Within ML-r²SCAN, Al2 Ga6 In9 Pd20 Sn3 Sr10 in #38 is found to have an electronic DOS at the Fermi energy of 0.41 per eV per atom.
Within ML-r²SCAN, Co2Pd9Fe in P4/mmm is found to have an electronic DOS at the Fermi energy of 0.8 per eV per atom.